Estimates, from a fitted model

# ML-estimated formation enthalpy [eV atom⁻¹]; ML-estimated Debye temperature [kelvins]; ML-estimated highest phonon frequency [meV]; ML-estimated atomic volume [Å³/atom]; ML-estimated rigidity modulus [GPa]
HfAl0.71Zn2.29 = -0.37, 330, 36, 16.43, 64
NaSi0.25Bi0.75 = -0.35, 150, 41, 29.5, 10
monoclinic Cs2O7S2 (space group P2_1/c) = -1.90, 190, 150, 19.00, 8
Ge3Ni = -0.15, 360, 33, 16.11, 53
AlRu3 = -0.22, 390, 38, 13.73, 90
Zr0.6K0.4H1.96 = -0.47, 410, 180, 12.08, 28
FOSm = -4.18, 390, 58, 14.15, 65
LiNSr = -0.60, 370, 76, 17.35, 31
LiRh3 (space group P63/mmc) = -0.12, 400, 40, 13.39, 80
GaW3 = -0.03, 410, 33, 15.29, 150
LuAl4 = -0.32, 360, 44, 18.79, 43
Cl7V4 = -1.61, 240, 43, 21.1, 15
CsIn2Se6 = -0.63, 150, 31, 31.3, 11
Cl18Nb6PbRb2 = -1.61, 190, 50, 24.4, 13
SrCe0.96Y0.04O2.975 = -3.53, 400, 74, 15.68, 57
O12Tm = -0.50, 240, 190, 14.79, 11